ML estimates for possibly hypothetical materials (not calculations):

According to ML-DFT (r2SCAN), orthorhombic Dy₂LaCa₁₂Sb₃O₂₂ (Fmm2) has a cell volume per atom of 14.2 A^3/atom.
At the ML-r2SCAN, against HSE06's band edges level, interstitial B in Be2Si2AsP3 (C2) shows a deepest defect energy level (above the VBM or below the CBM, whichever is closer) of 0.67 eV.
At the ML-r2SCAN+rVV10 level, Ti4VTe8 (P-3m1) shows an estimated band gap including spin-orbit coupling of 0.00 eV.
At the ML-r2SCAN+rVV10 level, trigonal Sc₄As₂S₃ (P3̄m1) shows an electron density-of-states effective mass of 1.50 mₑ.
At the ML-DFT (r2SCAN) level, monoclinic Zn₂YB₇O₁₄ (C2/c) (at T = 300 K) shows a c-axis phonon thermal conductivity kph of 4.1 W/(m K).
According to ML-r2SCAN and HSE06, orthorhombic HgY₂O₄ (Cmce) has a highest polar longitudinal optical phonon frequency of 674 cm^-1.
At the ML-DFT (r2SCAN) level, Tb2ReC2 (Pnma) shows a crystal binding energy relative to isolated atoms of 6.79 eV per atom.
At the ML-r2SCAN+rVV10 level, orthorhombic BiLa₃O₂ (Immm) shows an elastic tensor component C12 of 46 GPa.
At the ML-DFT (r2SCAN) level, CaMg6Ti6Si2Au9 (I4mm) shows an elastic tensor component C33 of 136 GPa.
At the ML-r2SCAN+rVV10 level, orthorhombic Hf₇PuCs₁₆Te₂₄ (Cmcm) shows an estimated smallest same-k valence-to-conduction gap with SOC of 0.40 eV.
At the ML-r2SCAN with HSE06 band edges level, a vacancy on the La sublattice (V_{La}) in monoclinic InPdLa₂O₆ (P2₁/c) (remark: further charges may be stable) shows a (1+/0) thermodynamic transition level below the conduction band edge of 1.64 eV.
According to ML-r2SCAN+rVV10, monoclinic C₂₄H₂₂Mn₃N₂₈ (C2) has a cell volume per atom of 10.5 A^3/atom.
At the ML-DFT (r2SCAN) level, cubic In₅PdS₈ (F4̄3m) shows a small-sphere absorption in water over the 400–700 nm range of 4.15 μm²/μm³.
At the ML-DFT (r2SCAN) level, tetragonal Ni₈Ta₂Ge₃B (P4mm) shows a real part of the dielectric function at 633 nm of -0.5.
According to ML-r2SCAN+rVV10, orthorhombic LaTeO (Immm) has a cohesive energy Ec including the spin-orbit interaction of 5.72 eV per atom.
According to ML-DFT (r2SCAN), orthorhombic In₃Pd₂Ba (Cmcm) has a D(EF) with spin-orbit interaction of 0.470 per eV per atom.